# Properties predicted by machine learning for materials that may not exist (not simulated directly)

## amorphous In23Ni10Se4Te63
ML-r2SCAN+rVV10 results
remark: a learned potential made the glass
ρ: 5.8 g/cc

## amorphous Si0.83Bi0.09B0.08O1.915
ML-r2SCAN+rVV10 results
remark: a learned potential made the glass
ρ: 2.7 g/cc